Estimated by a model fitted to DFT

| formula | functional | remark | W_sep [J m⁻²] |
|---|---|---|---|
| orthorhombic Au2O3 (010) grown on orthorhombic OsP2 (001) | ML-r2SCAN+rVV10 | - | 3.59 |
| rhombohedral LaCuO3 (11-20) grown on perovskite LaRhO3 (100) | ML-r2SCAN+rVV10 | this method failed a lab check: work of separation | 3.23 |
| P-43m Cu3TaSe4(100) on R-3m LiCoO2(10-14) | ML-r2SCAN+rVV10 | - | 0.83 |
| CuPd (110)–MnP-type IrSi (011) interface | ML-r2SCAN+rVV10 | this method has passed no lab check, and failed one on pairs that react | 3.27 |
| P63/mmc Mg(0001) on Pm-3m TmAu(100) | ML-r2SCAN+rVV10 | - | 2.05 |
| cubic LaNi2 (110) grown on hexagonal Cr2AlC (10-10) | ML-r2SCAN+rVV10 | - | 2.79 |
| Pb (001)–TiSi2 (001) (C54 type) interface | ML-r2SCAN+rVV10 | this method has passed no lab check, and failed one on pairs that react | 1.28 |
| CuAu (101)–lithium metasilicate-type Li2SiO3 (100) interface | ML-r2SCAN+rVV10 | this method failed a lab check: a work of adhesion's change between two substrates | 0.49 |
| tetragonal MoSi2 (110) grown on tetragonal CuGaSe2 (110) | ML-r2SCAN+rVV10 | this method failed a lab check: work of separation | 1.29 |
| fcc Al (110) grown on tetragonal CuAlSe2 (110) | ML-r2SCAN+rVV10 | this method failed a lab check: work of separation | 0.89 |
| Fm-3m ScSe(100) on P4/mmm TiAlN2(001) [rock salt (100)] | ML-r2SCAN+rVV10 | - | 0.96 |
| Cmcm YGe3(001) on R-3m NaInSe2(01-12) | ML-r2SCAN+rVV10 | this method failed a lab check: work of separation | 0.74 |
| cubic YbHg (111) grown on fcc Th (111) | ML-r2SCAN+rVV10 | - | 1.87 |
| tetragonal Zr5Te4 (110) grown on orthorhombic YGe3 (021) | ML-r2SCAN+rVV10 | - | 1.1 |
| Pm-3m TbMg(100) on Pm-3m LaPd3(100) | ML-r2SCAN+rVV10 | - | 3.45 |
| cubic YB6 (111) grown on tetragonal TiAl (101) | ML-r2SCAN+rVV10 | - | 3.89 |
| P-6m2 TaN(11-20) on I4/mcm Ta2Si(112) | ML-r2SCAN+rVV10 | - | 5.16 |
| tetragonal TiAl (101) grown on monoclinic ZrS3 (001) | ML-r2SCAN+rVV10 | this method failed a lab check: work of separation | 1.88 |
| Li (110)–orthorhombic perovskite-type LaInO3 (100) interface | ML-r2SCAN+rVV10 | this method failed a lab check: a work of adhesion's change between two substrates | 1.97 |
| kagome CoSn (0001) grown on cubic CdTe (111)B | ML-r2SCAN+rVV10 | this method failed a lab check: work of separation | 1.64 |
| Fd-3m C(111) on Pnma Ca2Si(100) | ML-r2SCAN+rVV10 | - | 1.78 |
| I222 Ag2BaSnS4(100) on P63mc CdBr2(0001) | ML-r2SCAN+rVV10 | - | 0.22 |
| orthorhombic AuSn4 (110) grown on cubic Tl2PtCl6 (110) | ML-r2SCAN+rVV10 | this method failed a lab check: work of separation | 0.47 |
| monoclinic CuAl (11-2) grown on CsCl-type SmRh (110) | ML-r2SCAN+rVV10 | - | 2.8 |
| tetragonal SrNb4O6 (001) grown on monoclinic CuAl (11-2) | ML-r2SCAN+rVV10 | - | 1.32 |
| I4/mmm Hf3Te2(001) on Cmcm La3TaO7(001) | ML-r2SCAN+rVV10 | this method failed a lab check: work of separation | 0.48 |
| Im-3m V(110) on Pm-3m BaSnO3(100) | ML-r2SCAN+rVV10 | this method failed a lab check: work of separation | 4.01 |
| tetragonal HfH2 (101) grown on tetragonal ZnCN2 (110) | ML-r2SCAN+rVV10 | this method failed a lab check: work of separation | 0.92 |
| tetragonal RbAgO (110) grown on orthorhombic GeSe (001) | ML-r2SCAN+rVV10 | - | 0.37 |
| Ni (111)–Ga2O3 (100) (β-gallia type) interface | ML-r2SCAN+rVV10 | this method failed a lab check: a work of adhesion's change between two substrates | 1.25 |
| orthorhombic MoP2 (021) grown on Ruddlesden-Popper Ba2ZrS4 (001) | ML-r2SCAN+rVV10 | this method failed a lab check: work of separation | 0.72 |
| hexagonal Ti2InN (0001) grown on antifluorite Rh2P (110) | ML-r2SCAN+rVV10 | - | 4.74 |